These notes report only estimates from a machine-learned model of what the named methods would give, not calculations or measurements. Some random noise has been added.

Applied to Bi(0001) on TiSi2(010) (C49 structure) with 10.6 C atoms per square nanometre where the two meet (remark: not checked against measurements), ML-r2SCAN gives the relaxed adhesion energy (work per area to split the interface, minimized over which surface keeps the impurity) as about 0.1 J/m2.
For K(110) on Ta-ended tungsten carbide-type TaN(0001) with S at 2.50 monolayer coverage where the two meet (remark: not checked against measurements), we find the ML-r2SCAN relaxed work of separation (impurity left on the energetically preferred surface) to be about 1.3 J/m².
As for the interface between Ir(001) and rutile-type RuO2(110) containing Mn at a coverage of 0.82 ML (remark: not checked against measurements), the film-substrate work of separation (including relaxation, with the impurity remaining on the surface where it is more stable) with ML-r2SCAN comes out at 3.9 J/m².
For reference, the ML-r2SCAN+rVV10 film-substrate work of separation (including relaxation, with the impurity remaining on the surface where it is more stable) for Pt(111) on O-ended delafossite-type PtCoO2(0001) with 12.5 Cl atoms per square nanometre trapped beneath the film (remark: this method has passed no lab check, and failed one on pairs that react) is about 0.4 J/m2.
For the relaxed work of separation (cost per unit area of detaching the film, with the impurity on the more favourable face) for an overlayer of Co(0001) on Ti-ended PbTiO3(100) (tetragonal perovskite structure) with an amount of H equivalent to 0.42 ML at the buried interface (remark: not checked against measurements), the ML-r2SCAN value is about 0.9 J/m².
For Sn(100) on Si-ended Ti3SiC2(0001) (312 MAX structure) with Al impurities at 2.1e14 cm⁻² between them (remark: this method has passed no lab check, and failed one on pairs that react), we find the ML-r2SCAN+rVV10 relaxed separation energy per unit area to be 1.3 J/m2.
Within the ML-r2SCAN+rVV10 approximation, the work of separation (relaxed separated slabs minus the joined interface, per unit area, with the impurity on its preferred side) for the interface between In(101) and RuSi(110) (caesium chloride structure) containing C at a dose of 1.4e15 cm^-2 (remark: this method has passed no lab check, and failed one on pairs that react) takes the value about 0.9 J/m2.
According to ML-r2SCAN+rVV10, the relaxed interfacial work of separation for the Sb(0001)/C-ended ζ-Fe2N-type W2C(110) junction incorporating O at an areal density of 3.3 nm^-2 (remark: this method has passed no lab check, and failed one on pairs that react) equals 1.0 J/m².
With the ML-r2SCAN+rVV10 functional, the relaxed interfacial work of separation for the Rh(001)-on-B-ended aluminium diboride-type NbB2(0001) interface carrying B impurities at 9.4e14 cm⁻² (remark: this method has passed no lab check, and failed one on pairs that react) works out to 2.90 J/m2.
Result for In(101) on Mo2C(111) (ζ-Fe2N structure) with 1.20 ML of S where the two meet (remark: not checked against measurements), ML-r2SCAN level, interfacial work of separation: about 1.1 J/m².
For the CoAl(110)/MoB2(01-12) (rhombohedral MoB2 structure) stack with 9.3e14 atoms/cm² of O between the layers (remark: not checked against measurements), the ML-r2SCAN impurity-modified work of separation is 1.3 J/m2.
In the case of TaB(111) (CrB structure) covered first with 12.8 Mn atoms per square nanometre and then with RuAl(110) (remark: not checked against measurements), the relaxed work of separation (impurity left on the energetically preferred surface) from ML-r2SCAN is 4.40 J/m².
If you need the relaxed film-substrate work of separation for the TiN(001)/TiSi-ended Ti5Si3(0001) (Mn5Si3 structure) boundary decorated with 4.9 atoms/nm² of F (remark: not checked against measurements), ML-r2SCAN gives 0.3 J/m².
Checked the ML-r2SCAN relaxed separation energy per unit area for the interface between Ti(0001) and AlF3(01-12) (rhombohedral trifluoride structure) containing 8.3 atoms/nm² of Cl (remark: not checked against measurements) and got 0.0 J/m2.
Our ML-r2SCAN estimate of the relaxed work of separation (impurity left on the energetically preferred surface) for the Ir(001)/zircon-type YVO4(100) stack with 1.3e15 atoms/cm² of Cl between the layers (remark: not checked against measurements) is 0.16 J/m2.
With the ML-r2SCAN+rVV10 functional, the work of adhesion (energy per area to part the interface into relaxed surfaces, leaving the impurity where the energy is lower) for a layer of Fe(110) on a substrate of RuSi(110) (caesium chloride structure) with S at 12.5 atoms per nm² sandwiched between them (remark: this method has passed no lab check, and failed one on pairs that react) works out to 0.9 J/m².
In ML-r2SCAN+rVV10, the relaxed separation work (lower of the values for leaving the impurity on the film or on the substrate) associated with Au(001) bonded to IrO2(110) (rutile structure) with F impurities at 6.3e14 cm⁻² in between (remark: this method has passed no lab check, and failed one on pairs that react) is 1.9 J/m2.
